Estimates, from a fitted model

For each compound: ML-estimated melting point [K]; ML-estimated energy of formation [eV/atom]
bismuth phosphide 775, -0.02
Ge₁.₀₁Te₀.₉₆O₀.₀₄ 850, -0.24
CBr₃ (P6₃/m) 268, -0.01
YbMn₃In₂Ir₁₂ 1906, -0.29
Sc₂Sn₁₇ 643, -0.23
CoVPd 1552, -0.16
fluorine 78.0, -0.22
P₆Br₄O₂ 504, -0.60
Co₄SiF₁₅ 792, -2.5
SrPt 1750, -0.76
Li₂BeCl₄ (R3̄) 632, -2.0
Sr₂Ca(BO₃)₂ 1704, -3.2
tellurium dibromide 495, -0.32
Hf₂H₂O₃ 1894, -2.6
Ba₂Tl 1001, -0.41
Sr5As4P2 1473, -1.1